Er5Si3/Si(110) Schottky contact, with As segregated at the interface | ML-DFT (r2SCAN) | interfacial energy σ: 0.14 J/m²
SiMgLaON glass (26.5 at.% Si, 11.2 at.% Mg, 3.7 at.% La, 36.3 at.% O and 22.3 at.% N) | ML-DFT (r2SCAN) (remark: a learned potential made the glass) | energy of formation: -2.25 eV atom⁻¹
hexagonal Ta3MnS6 (#193) | ML-DFT (r2SCAN) | E_f: -1.26 eV atom⁻¹
hexagonal Pb2GaFe3 (#191), (30-31) slab | ML-DFT (r2SCAN) | vacuum work function: 4.17 eV
monoclinic TiBa6O8 (#12), (1 1 2) slab | ML-DFT (r2SCAN) | surface energy σ: 0.50 J/m²
Ti(10-10)/MoSe2(0001) interface | ML-r2SCAN+rVV10 with HSE06 band edges (remark: this method failed a lab check) | E_c − E_F at the interface: 0.65 eV
tetragonal CsCu5B2P2Pt6Au (#123) | ML-DFT (r2SCAN) | estimated E_gap: 0.00 eV
Er5Ga3/GaSb(100) Schottky contact | ML-DFT (r2SCAN) | interfacial energy σ: -0.63 J/m²
Zr6FeAl2/4H-SiC(000-1) Schottky contact | ML-r2SCAN with HSE06 band edges (remark: this method failed a lab check) | E_c − E_F at the interface: 1.31 eV
amorphous Pd81Ge10Si9 oxide | ML-r2SCAN with HSE06's shift (remark: a learned potential made the glass; this method failed a lab check) | estimated Tauc gap energy E_T: 3.30 eV
Ru/BP(001) Schottky contact | ML-DFT (r2SCAN) | interfacial energy σ: 1.56 J/m²
monoclinic RhThSi3 (#12), (0 0 1) slab | ML-DFT (r2SCAN) | vacuum work function: 3.88 eV